At the ML-r²SCAN+rVV10 with HSE06 band edges level, an orthorhombic calcium titanate (100)/olivine-type calcium orthogermanate (100) junction shows a hole barrier from the film into the substrate of 0.2 eV.
At the ML-r²SCAN+rVV10 with HSE06 band edges level, a tetragonal germanium dioxide (100)/trigonal magnesium bromide (0001) junction shows a hole barrier from the film into the substrate of -1.7 eV.
At the ML-r²SCAN+rVV10 with HSE06 band edges level, a monoclinic zinc pyrovanadate (110)/c-BN(100) junction shows a hole barrier from the film into the substrate of -1.7 eV.
According to ML-r²SCAN+rVV10 with HSE06 band edges, a rock-salt potassium hydride (110)/Rb3OCl(100) [Pm-3m] junction has a hole barrier from the film into the substrate of -0.8 eV.
According to ML-r²SCAN+rVV10 with HSE06 band edges, a trigonal Mg3Nb6O11(11-20)/rhombohedral nickel chloride (0001) junction has a hole barrier from the film into the substrate of 2.7 eV.
According to ML-r²SCAN+rVV10 with HSE06 band edges, P-43m Cu3NbSe4(110) on P21/c La2SiO5(010) has a hole barrier from the film into the substrate of 2.3 eV.
According to ML-r²SCAN+rVV10 with HSE06 band edges, Ama2 Sr2GeSe4(010) on P2/c ScNbO4(110), fit 2 has a hole barrier from the film into the substrate of 2.7 eV.
At the ML-r²SCAN+rVV10 with HSE06 band edges level, Pnma LaFeO3(100) on R3m InSe(0001) shows a hole barrier from the film into the substrate of -0.9 eV.
At the ML-r²SCAN+rVV10 with HSE06 band edges level, a rhombohedral rhodium trifluoride (0001)/α-SeO2(100) junction shows a hole barrier from the film into the substrate of 1.5 eV.
At the ML-r²SCAN+rVV10 with HSE06 band edges level, Pa-3 RuSe2(100) on C2/c MgGeO3(110) shows a hole barrier from the film into the substrate of 2.3 eV.
According to ML-r²SCAN+rVV10 with HSE06 band edges, a hexagonal BaAgP(0001)/monoclinic tantalum pentoxide (100) junction has a hole barrier from the film into the substrate of 4.7 eV.
According to ML-r²SCAN+rVV10 with HSE06 band edges, a cubic carbon(111)/cubic aluminum phosphide (110) junction has a hole barrier from the film into the substrate of 0.6 eV.
According to ML-r²SCAN+rVV10 with HSE06 band edges, an orthorhombic strontium stannate (010)/monoclinic niobium pentoxide (100) junction has a hole barrier from the film into the substrate of 0.0 eV.
At the ML-r²SCAN+rVV10 with HSE06 band edges level, a rhombohedral NaHoS2(0001)/wurtzite-stannite Cu2MgSiSe4(010) junction (remark: 4f levels left out) shows a hole barrier from the film into the substrate of 1.4 eV.
At the ML-r²SCAN+rVV10 with HSE06 band edges level, a monoclinic lutetium niobate (110)/perovskite gadolinium scandate (100) junction (remark: 4f levels left out) shows a hole barrier from the film into the substrate of -0.2 eV.
At the ML-r²SCAN+rVV10 with HSE06 band edges level, an orthorhombic Gd3NbO7(010)/loellingite iron diarsenide (101) junction (remark: 4f levels left out) shows a hole barrier from the film into the substrate of -1.9 eV.
At the ML-r²SCAN+rVV10 with HSE06 band edges level, a tetragonal InGaP2(001) [zincblende (100)]/trigonal BaMg2Bi2(10-11) junction shows a hole barrier from the film into the substrate of -0.9 eV.
According to ML-r²SCAN+rVV10 with HSE06 band edges, a hexagonal gallium nitride (11-20)/orthorhombic CaNb2O4(100) junction has a hole barrier from the film into the substrate of -2.3 eV.
At the ML-r²SCAN+rVV10 with HSE06 band edges level, a tetragonal palladium sulfide (110)/hexagonal SrCuAs(10-12) junction shows a hole barrier from the film into the substrate of -1.1 eV.
At the ML-r²SCAN+rVV10 with HSE06 band edges level, an orthorhombic Y3TaO7(010)/anti-Ruddlesden–Popper Ca4Bi2O(001) junction, lattice match 2 shows a hole barrier from the film into the substrate of -4.0 eV.
According to ML-r²SCAN+rVV10 with HSE06 band edges, a titanium dioxide (101) [I41/amd]/rhombohedral Sb2TeSe2(0001) junction has a hole barrier from the film into the substrate of -3.2 eV.
According to ML-r²SCAN+rVV10 with HSE06 band edges, Amm2 BaTiO3(010) on Fm-3m BaSe(100) has a hole barrier from the film into the substrate of -2.0 eV.
According to ML-r²SCAN+rVV10 with HSE06 band edges, a cubic lithium antimonide (111)/cubic silicon(111) junction, lattice match 2 has a hole barrier from the film into the substrate of 0.2 eV.
At the ML-r²SCAN+rVV10 with HSE06 band edges level, a cubic strontium fluoride (110)/rhombohedral NaInSe2(01-12) junction shows a hole barrier from the film into the substrate of -2.8 eV.